# Learned estimates of DFT results for known or invented materials (not first-principles results)

| Compound | Symmetry | System | Method | Remark | Result |
|---|---|---|---|---|---|
| SiAlZrO$_x$ glass (Si:Al:Zr = 72:16:12) | - | - | ML-r2SCAN+rVV10 | a learned potential made the glass | Young's modulus (Y) 72 GPa |
| (111) AuLaO$_5$Ra$_2$ surface | I4/mcm, #140 | - | ML-r2SCAN meta-GGA | - | ionization potential (IP) 3.9 eV |
| TiPdGe on c-BN(110) | - | - | ML-r2SCAN meta-GGA | - | interface energy per unit area 3.2 J m-2 |
| TlPb2BiSe4 | P4/mmm | (210) surface | ML-r2SCAN+rVV10 | - | surface energy 0.4 J m-2 |
| (106) CrRh$_5$Zn$_4$ surface | P4/mmm, #123 | - | ML-RPBE | - | ΔE_CO* (RPBE) -1.9 eV |
| SrHfSiO$_x$ glass (Sr:Hf:Si = 54:40:6) | - | - | ML-r2SCAN+rVV10 | a learned potential made the glass | Young's modulus (Y) 77 GPa |
| HoRuSi$_2$ | R$\bar{3}$, #148 | - | ML-r2SCAN meta-GGA | - | ħω_p (r²SCAN) 2.4 eV |
| GaAs–ZnMgSe (Zn content 87.5%) heterointerface, coherently strained to (001)-oriented GaAs | - | - | ML-HSE06 + SOC | this method failed a lab check | E$_c$(Zn$_{0.875}$Mg$_{0.125}$Se) - E$_c$(GaAs) 0.1 eV |